These calculated values have been blurred a little, so none is exact.

For a system consisting of I-4 InPS4(100) on P63mc InN(11-20), the approximate r2SCAN+rVV10 work of separation W_sep is about 0.90 J/m2.
Approximate r2SCAN with HSE06 band edges puts the n-type barrier height for diamond(111) with a Ru₂B₃ overlayer (remark: this method failed its lab check) at about 4.17 eV.
The approximate r2SCAN functional places the ε(3−/2−) − Ev for a Ca–W defect pair (Ca(Hf)–W(Hf)) in monoclinic hafnium oxide at 4.52 eV.
According to approximate HSE06, the ε(7−/6−) − Ev for a Mg–Ta defect pair (Mg(Hf)–Ta(Hf)) in polar orthorhombic hafnium oxide (Pca2₁, No. 29) (remark: some electrons of Mg_Hf–Ta_Hf(-6) may be the host's own; Mg_Hf–Ta_Hf(-6) may not be converged; some electrons of Mg_Hf–Ta_Hf(-7) may be the host's own; Mg_Hf–Ta_Hf(-7) may not be converged) equals 6.13 eV.
We consider an Al–Cu defect pair (Al(Hf)–Cuᵢ) in monoclinic hafnium oxide, for which the approximate r2SCAN metastable ε(2−/−) − Ev is about 4.6 eV.
For the complex binding energy (C(Al)⁺ + Ca(Al)⁺ ⇌ (C(Al)-Ca(Al))²⁺, positive = bound) of a C–Ca defect pair (C(Al)–Ca(Al)) in α-alumina (R-3c, No. 167) (remark: the host may rearrange around C_Al–Ca_Al(+2)), approximate r2SCAN yields 1.28 eV.
With exchange and correlation described by approximate HSE06, the impurity transfer energy from bulk GaAs to bulk AlAs for Mn in place of Al or Ga at the interface of AlAs on GaAs(001) (1.56×10¹⁴ per cm²) is 0.1 eV.
Approximate r2SCAN predicts the solute–vacancy binding energy Eb (Eb > 0 for attraction) for Cr migration by the vacancy mechanism in Mo (Im-3m, bcc, on Mo's site, paired with a vacancy of Mo) to be about 0.02 eV.
